Rough figures, taken from calculations and perturbed at random

Q: What does approximate HSE06 hybrid DFT give for a hydrogen interstitial defect adjacent to a zirconium-for-hafnium substitution in HfO2 (hafnia) in Pca21, No. 29?
A: The binding energy for Fermi level in the middle of the gap (energy released on pairing) is -0.15 eV.